Surrogate-model predictions

Within ML-HSE06, the nearest-neighbour pair of Ti on the Hf sublattice and Br substituting for O in monoclinic HfO2 (P21/c) is found to have a binding energy of the complex formed via Br_O(+1) + Ti_Hf(-1) → Br_O–Ti_Hf(0) of 0.97 eV.